ML-r2SCAN with HSE06 band edges gives a Si-for-As substitution in Ca<sub>3</sub>Ge<sub>2</sub>As<sub>4</sub> [P2<sub>1</sub>/c] (remark: further charges may be stable) a (0/1-) level relative to the valence band maximum of 0.25 eV. ML-r2SCAN with HSE06's shift predicts that amorphous Ge53Y47 oxide (remark: a learned potential made the glass; this method failed a lab check) has a predicted E<sub>g</sub> (Tauc) of 4.86 eV. ML-r2SCAN predicts that TaV<sub>3</sub>O<sub>10</sub> [P4/n] has an ε<sub>inf</sub> of 5.89. ML-r2SCAN gives a neutral vacancy on the Se sublattice in AlMg<sub>2</sub>NaSe<sub>4</sub> [I-4] (Se-rich chemical potentials) a formation energy E<sub>f</sub> of 3.97 eV. ML-r2SCAN+rVV10 with HSE06 band edges predicts that the C2/m Al<sub>2</sub>O<sub>3</sub>(100)/R-3m KDyS<sub>2</sub>(0001) interface, fit 2 (remark: 4f levels left out) has a valence band lineup (Al<sub>2</sub>O<sub>3</sub> measured from KDyS<sub>2</sub>) of -5.20 eV. an ML model of the study of adsorption in HSE06+D4 (starting from r2SCAN's structures) gives the (100) surface of In7Ge3 [I-4m2] a hydrogen adsorption energy E<sub>ads</sub> at the HSE06-D4 level of 0.19 eV. ML-r2SCAN predicts that Co<sub>2</sub>Lu<sub>2</sub>O<sub>7</sub> (110) [Fd-3m] has an E<sub>vac</sub> − E<sub>VBM</sub> of 5.12 eV. ML-r2SCAN+rVV10 with HSE06 band edges gives the Rh(111)/YAlO<sub>3</sub>(010) interface an n-type barrier height of 4.35 eV.